Estimates from a network trained on simulations for possibly hypothetical materials (not calculations).

Mg(O3)2 in P21/c
functional: ML-hybrid DFT (HSE06)
ion-clamped dielectric constant: 2.6

K2VSbSe2S3 in Pm
functional: ML-r2SCAN and r2SCAN+rVV10
ion-clamped dielectric constant: 4.8

ordered Cd0.25Zn0.75S in P-43m, cubic
functional: ML-DFT (r2SCAN)
r2SCAN-calculated ε_inf: 5.5

SrAl2(As2O7)2 in P-1
functional: ML-DFT (r2SCAN)
ion-clamped dielectric constant: 2.9

BaSrW2O2N4 in Pc, monoclinic
functional: ML-hybrid DFT (HSE06)
ion-clamped dielectric constant: 6.7

CsK2LiCl4 in Cmcm, orthorhombic
functional: ML-r2SCAN+rVV10 and HSE06
ion-clamped dielectric constant: 2.4

C6H9N3S in P-1, triclinic
functional: ML-r2SCANh
ion-clamped dielectric constant: 3.0

HfNb2O7 in P1, triclinic
functional: ML-hybrid DFT (HSE06)
ion-clamped dielectric constant: 4.6

KFeAlH6 in P312, trigonal
functional: ML-DFT (r2SCAN)
ion-clamped dielectric constant: 3.9

Ba2(OH)2IBr in P3m1
functional: ML-r2SCAN0
ion-clamped dielectric constant: 2.9

Li2Cr2GaNi2Ge3O13 in P-3m1, trigonal
functional: ML-r2SCAN+U and HSE06
ion-clamped dielectric constant: 3.8

Cs3AlZn6Ga2S12 in P1, triclinic
functional: ML-DFT (r2SCAN)
r2SCAN-calculated ε_inf: 4.6

Ba3Sr3Ti2Si2O14 in C2/m, monoclinic
functional: ML-hybrid DFT (HSE06)
ion-clamped dielectric constant: 3.8

Ge2SeS in Pmc21
functional: ML-hybrid DFT (HSE06)
ion-clamped dielectric constant: 11

BaAl2ZrO6 in I4/mmm
functional: ML-DFT (r2SCAN)
ion-clamped dielectric constant: 3.8

C13H15N3O2 in P-1, triclinic
functional: ML-hybrid DFT (HSE06)
ion-clamped dielectric constant: 2.9

Li2MoF6 in P42/mnm
functional: ML-r2SCAN+U and HSE06
ion-clamped dielectric constant: 2.3

Na4Ca3Ge2N6 in C2/m, monoclinic
functional: ML-DFT (r2SCAN)
r2SCAN-calculated ε_inf: 4.7

BaNbO2N in P4mm, tetragonal
functional: ML-hybrid DFT (HSE06)
ion-clamped dielectric constant: 5.1

ordered Hg0.5Zn0.5F2 in C2/c, monoclinic
functional: ML-hybrid DFT (HSE06)
ion-clamped dielectric constant: 2.7

AgPrGa2O4 in P-3m1, trigonal
functional: ML-DFT (r2SCAN)
r2SCAN-calculated ε_inf: 5.2

RbC3O3N7 in Pca21, orthorhombic
functional: ML-r2SCAN and r2SCAN+rVV10
ion-clamped dielectric constant: 2.7

NaInCr2O8 in P-3m1, trigonal
functional: ML-hybrid DFT (HSE06)
ion-clamped dielectric constant: 3.1

GaCr5S8 in C2/m, monoclinic
functional: ML-hybrid DFT (HSE06)
ion-clamped dielectric constant: 9

TlTiCl3 in P-1, triclinic
functional: ML-hybrid DFT (HSE06)
ion-clamped dielectric constant: 3.8

C7H6N2S in P21/m
functional: ML-hybrid DFT (HSE06)
ion-clamped dielectric constant: 3.1

Cs2NaGdH6 in Fm-3m, cubic
functional: ML-hybrid DFT (HSE06)
ion-clamped dielectric constant: 3.2

TaTc2MoO6 in R3, rhombohedral
functional: ML-r2SCAN+U and HSE06
ion-clamped dielectric constant: 8

Li2Lu2Cr2GeBr10 in P-1, triclinic
functional: ML-hybrid DFT (HSE06)
ion-clamped dielectric constant: 3.8

CuCdTe4O10 in P42/nbc, tetragonal
functional: ML-hybrid DFT (HSE06)
ion-clamped dielectric constant: 4.0

Ba5Ta2O10 in Cmc21, orthorhombic
functional: ML-r2SCANh
ion-clamped dielectric constant: 3.7

BaV3O8 in C2/m, monoclinic
functional: ML-hybrid DFT (HSE06)
ion-clamped dielectric constant: 4.0